Surrogate-model predictions

Crystal & Case & Method & Remark & Result \\
\hline
c-Si & complex of Pd occupying one Si site and As substituting for Si at nearest-neighbour separation & surrogate HSE06 & - & binding energy evaluated at mid-gap 0.49 eV \\
monoclinic ZrO2 & nearest-neighbour pair of one N atom in an interstitial position and a vacancy on the Zr sublattice & ML-estimated HSE06 & shallow levels aren't counted & thermodynamic -1/-2 level above the valence band 2.26 eV \\
α-Al2O3 & complex of an As atom occupying an O site and C in place of one Al atom & surrogate HSE06 & shallow levels aren't counted & ε(+6/+4) above the valence band maximum 0.02 eV \\
HfO2 & Fe atom at an interstitial site in the +2 charge state, polar orthorhombic & ML-predicted r2SCAN & - & kinetic barrier to long-range diffusion 2.66 eV \\